Estimates, from a fitted model

compound | ML-estimated energy gap [eV]
H10 Hg7 O16 Si2 3.23
Br2 O6 Zn1 4.87
Ba1 Cr1 F9 Li4 4.52
Y4Ru2O11 1.02
K3Rb9Ho4S12 3.15
GaAg1.75Sb2.3Bi3.45Se11 0.76
Cd1 Mo2 Na2 S6 1.60
InSe5TbZn2 1.99